Surrogate-model predictions

cubic LaPt<sub>2</sub>(111) on top of hexagonal MoSe<sub>2</sub>(0001) / ML-estimated r2SCAN+rVV10 (remark: this method failed a lab check: work of separation) / ideal work of separation 1.27 J/m2